Read every value below as a machine-learned estimate of what the stated method would give, not as a calculation or measurement. Some random noise has been added.

Within the surrogate HSE06 hybrid DFT approximation, the binding energy (positive if they attract) (between neutral defects) for Ru_Hf-Ba_Hf in monoclinic hafnia (P21/c) takes the value 1.0 eV.
Result for the Co_{i}–V_{Zn} complex in cubic ZnS, surrogate HSE06 hybrid DFT level, binding energy for neutral defects (> 0 is attractive): about 5.4 eV.
Using surrogate HSE06 hybrid DFT, we find that the binding energy (positive if they attract) (between neutral defects) for H_i–Ag_Zr in ordered Hf0.5Zr0.5O2 (Pc, monoclinic, chemically ordered alloy) is 4.1 eV.
Note on a magnesium dopant on a germanium site complexed with an interstitial manganese atom ($\mathrm{Mg_{Ge}}$–$\mathrm{Mn_{i}}$) in tetragonal germanium(IV) oxide: binding energy (positive if they attract) (between neutral defects) with surrogate HSE06 hybrid DFT is 5.20 eV.
Density functional theory with surrogate HSE06 hybrid DFT puts the neutral-pair binding energy for the 1NN complex of the Nb-on-Mo substitution with Ba at a site normally held by Mo in MoS2 monolayer at about 0.5 eV.
Evaluating the binding energy E_b for neutral defects (energy cost of separating the pair) for interstitial C next to interstitial Cl in C (Fd-3m) with surrogate HSE06 hybrid DFT gives about 3.33 eV.
Within surrogate HSE06 hybrid DFT, the binding energy (positive if they attract) (between neutral defects) for a nitrogen–iron defect pair (N(i)–Fe(i)) in alpha-quartz O2Si comes to about 4.8 eV.
For interstitial Ag next to interstitial Hf in cubic Y2O3 (Ia-3), the pair binding energy for neutral defects (> 0 is attractive) at the surrogate HSE06 hybrid DFT level of theory is 1.21 eV.
We report the surrogate HSE06 hybrid DFT binding energy (positive if they attract) (between neutral defects) for Crᵢ–Bᵢ in cubic CdTe as 3.1 eV.
The predicted association energy for neutral pair from neutral constituents (positive = bound) for S on N's site next to interstitial Au in wurtzite GaN (P63mc), using surrogate HSE06 hybrid DFT, is 1.7 eV.
